GdZnSi (space group P-6m2) by ML-r²SCAN => bulk modulus B_0 90 GPa